Rough figures, taken from calculations and perturbed at random

At the approximate r2SCAN level, the C interstitial with charge +4 in bixbyite Y2O3 shows a long-range migration barrier (in all three dimensions) of 2.63 eV.
At the approximate r2SCAN level, Ta interstitial in charge state +2 in GaAs (zinc-blende, unpaired electrons: 3) (remark: If the spin changes on the way, to 1 unpaired electrons, the barrier in r2SCAN could be as low as 1.73 eV) shows a migration enthalpy (in all three dimensions) of 1.71 eV.
At the approximate HSE06 level, the nearest-neighbour configuration of P occupying one Si site and a single P atom replacing Si in alpha-quartz SiO2 shows a pair binding energy for a Fermi level at the valence band's top of -1.41 eV.
According to approximate HSE06, an O_N substitution next to a vacant nitrogen site in cubic BN (remark: O_N–v_N can rearrange into a lower defect; v_N can rearrange into a lower defect) has a binding energy of the complex formed via O_N(+1) + v_N(-1) → O_N–v_N(0) of 2.43 eV.
At the approximate HSE06 level, the Cd_Ga-Te_P complex in zinc-blende GaP shows a neutral binding energy of 3.4 eV.
According to approximate HSE06, a complex of a V_S vacancy and a V_Zn vacancy in zinc-blende ZnS (remark: the host may rearrange around v_S–v_Zn(+2)) has a transition level above valence band (+2/0) of -0.05 eV.
According to approximate HSE06, a nearest-neighbor pair of sodium substituting for strontium and magnesium at a titanium site in tetragonal SrTiO3 (space group I4/mcm) (remark: sensitive to the host's soft mode; the perfect host can distort, which the reference lacks) has a pair binding energy (Mg_Ti(-2) + Na_Sr(-1) → Mg_Ti–Na_Sr(-3)) of -0.46 eV.
According to approximate HSE06, the V_Zn defect paired with a single S atom replacing O at nearest-neighbour distance in wurtzite ZnO (space group P63mc) (remark: S_O–v_Zn can rearrange into a lower defect) has a complex binding energy, S_O(0) + v_Zn(0) → S_O–v_Zn(0) of 2.59 eV.
According to approximate HSE06, the 1NN complex of the V_Si defect with the V_C defect in 4H-SiC (space group P63mc) (remark: v_Si can rearrange into a lower defect) has a binding energy (positive if they attract) (between neutral defects) of 4.61 eV.
According to approximate HSE06, Ar migration by the interstitial mechanism in CaF2 (space group Fm-3m) (fluorite-type, charge 0) has a rate-limiting migration barrier (in all three dimensions) of 0.9 eV.
According to approximate HSE06, a complex of a tin atom occupying an indium site and tungsten at an indium site in c-In2O3 has a binding energy (positive if they attract) (Sn_In(+1) + W_In(+3) → Sn_In–W_In(+4)) of -0.79 eV.
At the approximate HSE06 level, a complex of O replacing an As atom and a V_Al vacancy in zinc-blende AlAs (remark: v_Al can rearrange into a lower defect) shows a stabilization energy of the pair in O_As(+1) + v_Al(-1) → O_As–v_Al(0) of 1.91 eV.
According to approximate HSE06, a complex of substitutional N on the O site and the Y-on-Hf substitution at nearest-neighbour separation in baddeleyite-type HfO2 (remark: the host may rearrange around N_O–Y_Hf(+5); N_O–Y_Hf(+5) may not be converged; N_O(+5) may not be converged) has a fixed-charge binding energy for N_O(+5) + Y_Hf(0) → N_O–Y_Hf(+5) of 1.31 eV.
According to approximate HSE06, carbon in place of one aluminum atom next to a zinc atom occupying an aluminum site in α-Al2O3 has a thermodynamic -1/-2 level above the valence band of 5.29 eV.
At the approximate HSE06 level, Li on the Mg site next to a V_Mg vacancy in B1 MgO shows a pair binding energy at total charge -1 of 0.13 eV.
At the approximate r2SCAN level, the +2 state of Ti on interstitial sites in InP (space group F-43m) (zinc-blende, unpaired electrons: 2) shows a kinetic barrier to long-range diffusion (in all three dimensions) of 0.91 eV.
At the approximate r2SCAN level, Fe(Ga) diffusing via V(Ga) carrying total charge -3 in GaN (space group P63mc) (wurtzite, unpaired electrons: 5) shows a migration energy (within the (0 0 1) plane) of 2.54 eV.
According to approximate HSE06, Y at a site normally held by Zr next to Ge substituting for Zr in monoclinic ZrO2 has an association energy for Ge_Zr(-2) + Y_Zr(-1) → Ge_Zr–Y_Zr(-3) of -0.24 eV.
According to approximate HSE06, the nearest-neighbour configuration of the Ge vacancy and Ga substituting for Ge in germanium has a binding energy (positive if they attract) (Ga_Ge(-1) + v_Ge(0) → Ga_Ge–v_Ge(-1)) of 0.71 eV.
At the approximate HSE06 level, Ge migration by the interstitial mechanism in LiTaO3 (space group R3c) (rhombohedral, charge +4) shows a hopping barrier for long-range diffusion (in all three dimensions) of 2.98 eV.
According to approximate r2SCAN, Ge_i in charge state +2 in Ga2O3 (β-phase) has a hopping barrier for long-range diffusion (along [0 1 0]) of 1.04 eV.
According to approximate HSE06, P on interstitial sites with charge +5 in ZrSiO4 (zircon-type) (remark: r2SCAN's barrier changed by -0.30 eV from the smaller supercell to the larger, so it may not be converged in the cell's size; In r2SCAN a form with the displaced host atom further from the guest, or the host further rearranged, lies up to 0.6 eV below the lowest compact form) has a migration barrier (along [0 0 1]) of 1.43 eV.
At the approximate HSE06 level, Al on Ti's site next to interstitial H in rutile TiO2 (remark: sensitive to the host's soft mode) shows an energy released by the reaction Al_Ti(-1) + H_i(0) → Al_Ti–H_i(-1) of 0.26 eV.
According to approximate HSE06, the Zn_Ga-V_Sb pair in zinc-blende GaSb (remark: v_Sb can rearrange into a lower defect) has a binding energy, neutral complex from neutral partners of 0.94 eV.